{"formula": "ML α-In2Se3 (tetrahedral In down) in contact with Ti2CCl2", "xc": "ML-r²SCAN+rVV10 with HSE06 band edges", "remark": "this method failed a lab check", "n-type SBH [eV]": 0.72}
{"formula": "ML SnSe in contact with Mg(10-10)", "xc": "ML-r²SCAN+rVV10 with HSE06 band edges", "remark": "this method failed a lab check", "n-type SBH [eV]": 0.37}
{"formula": "ML SnS2 in contact with W(110)", "xc": "ML-r²SCAN+rVV10 with HSE06 band edges", "remark": "this method failed a lab check", "n-type SBH [eV]": 0.97}
{"formula": "ML GaS in contact with Ir(100)", "xc": "ML-r²SCAN+rVV10 with HSE06 band edges", "remark": "this method failed a lab check", "n-type SBH [eV]": 1.04}